compound  symmetry  system  functional  Em [eV]
ZrAgCu2B  P4/mmm  Cu vacancy migration, path: the easiest  ML-r²SCAN on a learned potential's paths  0.89
Th2N3H  P3m1  H vacancy migration, ion charge: 3, path: the easiest  ML-r²SCAN on a learned potential's paths  1.14
SrZnO  P4/nmm  O_i diffusion, path: the easiest  ML-r²SCAN on a learned potential's paths  0.57
orthorhombic PbZrO3  -  Pb vacancy migration, ion charge: 2, path: the easiest  ML-HSE06 on a learned potential's paths  2.83
thortveitite-type Lu2Si2O7  -  Lu vacancy migration, ion charge: 3, path: the easiest  ML-HSE06 on a learned potential's paths  1.41
Ag2InSbS4  I-4  Ag migration by the interstitial mechanism, charge: 1, path: the easiest  ML-r²SCAN on a learned potential's paths  0.13
Mg3(BO3)2  Pnnm  Mg migration by the vacancy mechanism, charge: 2, path: the easiest  ML-HSE06 on a learned potential's paths  1.08
Ag2MgCl5  C2/m  Mg_i diffusion, path: the easiest  ML-r²SCAN+rVV10 on a learned potential's paths  0.73